{"formula": "monoclinic SrY₂O₆", "sg": "P2₁/c, No. 14", "case": "temperature: 300", "xc": "ML-r2SCAN meta-GGA", "mean lattice thermal conductivity with one isotope of each element at 300 K by the Boltzmann equation in r2SCAN [W/(m K)]": 3.9}
{"formula": "Ta4Pt5Ge5", "sg": "I-4", "xc": "ML-r2SCAN meta-GGA", "mean electron effective mass [m_e]": 0.61}